To the reader: each result here is what a machine-learned model estimates the named functional would give, not a calculation or measurement. Some random noise has been added.

Entry for a pair of adjacent defects in SiGe, ordered as zinc blende (the real alloy is random) comprising the Ba_Si substitutional defect and Sr at a site normally held by Ge: ML-HSE06 binding energy (drop in energy from two distant neutral defects to one neutral pair) = about 2.2 eV.
ML-HSE06 puts the vacancy-dopant cluster binding energy (amount by which the neutral cluster lies below all its isolated neutral parts) for the SnBV cluster in Ge at 1.1 eV.
Checked the ML-HSE06 pair stabilization energy (energy saved by combining two neutral defects into a neutral complex) for a single Na atom replacing Si paired with one Mn atom in an interstitial position at nearest-neighbour distance in silicon and got 2.2 eV.
The short answer is that the ML-HSE06 defect-pair binding energy (all species neutral, positive for attraction) for a pair of adjacent defects in SiGe, ordered as zinc blende (the real alloy is random) comprising Ga at a site normally held by Si and an interstitial Sc atom is 1.63 eV.
Within ML-HSE06, the defect binding energy (pair and separate parts all uncharged, positive means bound) for a single Co atom replacing Si as a nearest neighbour of an empty Si lattice site in SiGe, ordered as zinc blende (the real alloy is random) comes to 0.5 eV.
For a complex of Co substituting for Ge and Ru at an interstitial site at nearest-neighbour separation in SiGe, ordered as zinc blende (the real alloy is random), the ML-HSE06 pairing energy (isolated neutral defects minus neutral pair, positive if bound) is about 1.7 eV.
Using ML-HSE06, we find that the sequential binding energy (energy with which the preformed neutral cluster holds one further neutral interstitial) for Ge (Fd-3m) containing O at an interstitial site attached to a cluster of two Mg substituted next to a vacancy is 2.74 eV.
What does ML-HSE06 give for the defect-pair binding energy (all species neutral, positive for attraction) of substitutional B with the vanadium-on-Si substitution as its nearest neighbour in Si (Fd-3m)? about 1.78 eV.
If you need the capture energy (drop in energy on adding one neutral interstitial to the neutral cluster) for germanium containing Cu at an interstitial site attached to a complex of one vacancy and three Ga on adjoining lattice sites, ML-HSE06 gives 3.1 eV.
Next is SiGe, ordered as zinc blende (the real alloy is random) containing one Na atom in place of a host Si atom and the Zn_i defect as nearest neighbours, where ML-HSE06 puts the pair binding energy (neutral charge states, negative if unbound) at 4.18 eV.
The ML-HSE06 data give the pairing energy (isolated neutral defects minus neutral pair, positive if bound) for a defect pair in silicon with Cu occupying one Si site next to Na at an interstitial site as 1.29 eV.
With exchange and correlation described by ML-HSE06, the cluster binding energy (isolated neutral vacancy and dopants minus the neutral cluster) for the vacancy-centred TeSnV cluster in Ge is 3.1 eV.
ML-HSE06 puts the interstitial binding energy (relative to the existing neutral cluster and a distant neutral interstitial, positive if bound) for Cu at an interstitial site attached to the vacancy-dopant cluster Al4V in Si (Fd-3m) at about 2.1 eV.
